# Estimates from a network trained on simulations

crystal & symmetry & functional & result \\
\hline
Sr3V2S7 & P63, no. 173 & ML-r2SCAN+rVV10 and PBEsol+U & ionic permittivity 6 \\
dititanium nitride (111)/zinc(0001) interface & - & ML-r2SCAN+rVV10 & spacing 2.2 Å \\